compound & space group & functional & birefringence at long wavelengths \\
\hline
Na3Ru8O4F9 & Amm2 & ML-r2SCAN+U shifted to the HSE06 gap & 0.92 \\
Ba$_7$Mg$_5$W$_4$N$_{16}$ & P2$_1$ & ML-r2SCAN shifted to the HSE06 gap & 0.0265 \\
C16H14CdN6 & Cmmm & ML-r2SCAN+rVV10 shifted to the HSE06 gap & 0.40 \\
Cs$_2$LiZrSb$_2$ & Ibam & ML-r2SCAN+rVV10 shifted to the HSE06 gap & 0.44 \\
SrPdSO$_6$ & P312 & ML-r2SCAN shifted to the HSE06 gap & 0.28 \\
Y$_2$AlF$_9$ & P$\bar{3}$m1 & ML-r2SCAN shifted to the HSE06 gap & 0.0039 \\
Rb$_2$SiSe$_3$O$_{12}$ & R$\bar{3}$m & ML-r2SCAN shifted to the HSE06 gap & 0.035 \\
Ac$_2$GeBr$_2$ & P$\bar{3}$m1 & ML-r2SCAN+rVV10 shifted to the HSE06 gap & 0.57 \\
GaPSe$_2$S$_2$ & C2 & ML-r2SCAN+rVV10 shifted to the HSE06 gap & 0.096 \\
TlGaPaCl$_6$ & P$\bar{3}$1c & ML-r2SCAN+U shifted to the HSE06 gap & 0.0236 \\
AgZr$_2$TiF$_{11}$ & C2/m & ML-r2SCAN+U shifted to the HSE06 gap & 0.075 \\
Rb$_2$Al$_2$Sc$_2$O$_7$ & P$\bar{3}$m1 & ML-r2SCAN shifted to the HSE06 gap & 0.0207 \\
Sr$_4$Sc$_2$ZrO$_9$ & P321 & ML-r2SCAN shifted to the HSE06 gap & 0.061 \\
Cs$_5$TlI$_6$ & P3c1 & ML-r2SCAN+rVV10 shifted to the HSE06 gap & 0.0031 \\
KLiPuSe$_3$ & Cmcm & ML-r2SCAN+rVV10 shifted to the HSE06 gap & 0.45 \\
B$_{26}$H$_{34}$Br$_4$Ru$_2$ & P$\bar{1}$ & ML-r2SCAN+rVV10 shifted to the HSE06 gap & 0.078 \\
Rb$_3$PaF$_8$ & I4/mmm & ML-r2SCAN shifted to the HSE06 gap & 0.0029 \\
BaIn$_2$Ga$_2$S$_7$ & I4mm & ML-r2SCAN+rVV10 shifted to the HSE06 gap & 0.053 \\
Cs3BeBr5 & I4/mcm & ML-r2SCAN+rVV10 shifted to the HSE06 gap & 0.0037 \\
CrNb$_2$O$_5$N & Cmmm & ML-r2SCAN+U shifted to the HSE06 gap & 0.241 \\
CaFe$_{12}$S$_8$O$_7$ & P3 & ML-r2SCAN+U shifted to the HSE06 gap & 0.37 \\
NaLi$_3$SiO$_4$ & I4$_1$/a & ML-r2SCAN shifted to the HSE06 gap & 0.0044 \\
YMgZrN$_3$ & C2/m & ML-r2SCAN shifted to the HSE06 gap & 0.069 \\
Rb$_2$GdNb$_5$O$_{15}$ & Cmmm & ML-r2SCAN shifted to the HSE06 gap & 0.050 \\